These calculated values have been blurred a little, so none is exact

* cubic BN, N vacancy and Si occupying one B site on neighbouring sites: approximate HSE06 (remark: v_N can rearrange into a lower defect) binding energy at E_F = the valence band's top -0.6 eV
* wurtzite GaN, single In atom replacing Ga directly beside P occupying one N site: approximate HSE06 stabilization energy of the pair in In_Ga(0) + P_N(+1) + h⁺ → In_Ga–P_N(+2) -0.09 eV
* α-Al2O3, Mg_Al-Mg_Al pair: approximate HSE06 pair binding energy (Mg_Al(-1) + Mg_Al(-1) → Mg_Al–Mg_Al(-2)) -0.23 eV
* diamond cubic Si, Si vacancy paired with an extra, interstitial H atom: approximate HSE06 pair binding energy for a Fermi level at the valence band's top 1.43 eV
* HfO2 (Pca21), N on O's site next to interstitial H: approximate HSE06 (remark: the host may rearrange around N_O–H_i(+6); N_O–H_i(+6) may not be converged; the host may rearrange around N_O(+7); N_O(+7) may not be converged) pair binding energy for a Fermi level at the host's own trapped hole's level -0.36 eV
* rhombohedral perovskite LaAlO3, Ca occupying one La site paired with substitutional Sr on the La site at nearest-neighbour distance: approximate HSE06 binding energy (positive if they attract) (Ca_La(+1) + Sr_La(0) → Ca_La–Sr_La(+1)) -0.08 eV
* HfZrO4 (Pc), N on O's site next to Y on Hf's site, an ordered alloy: approximate HSE06 (remark: the host may rearrange around N_O–Y_Hf(+4); N_O–Y_Hf(+4) may not be converged; the host may rearrange around N_O(+5); N_O(+5) may not be converged) pair binding energy (N_O(+5) + Y_Hf(-1) → N_O–Y_Hf(+4)) 0.84 eV
* bixbyite In2O3, 1NN complex of N occupying one O site with the In vacancy: approximate HSE06 binding energy in the neutral charge state 4.09 eV